formula & space group & case & functional & isochoric heat capacity [MJ/(m³ K)] \\
\hline
PbBr & P42/ncm & at 300 K & ML-r2SCAN+rVV10 & 1.24 \\
BaMgIn4Si2As8 & Pmma & at 300 K & ML-r2SCAN+rVV10 & 1.51 \\
InAsO$_4$ (indium(III) arsenate) & No. 7 & 300 K & ML-r2SCAN meta-GGA & 2.22 \\
NaCoBr3 & Cmcm & at 300 K & ML-r2SCAN+U & 1.61 \\
NaLi7Tc8O32 & C2/c & at 300 K & ML-r2SCAN meta-GGA & 2.22 \\
HgBa$_2$Br$_2$ & No. 164 & 300 K & ML-r2SCAN+rVV10 & 0.99 \\
Mg4TiN4 & P-1 & at 300 K & ML-r2SCAN meta-GGA & 2.56 \\
UIn$_2$O$_6$ & No. 162 & 300 K & ML-r2SCAN+U & 2.52 \\